Machine-learning estimates, not calculations

* TaSb2 (20-1) [C2/m] on a PdCoO2 (01-15) [R-3m] substrate: estimated r2SCAN+rVV10 interface separation energy 2.37 J m⁻²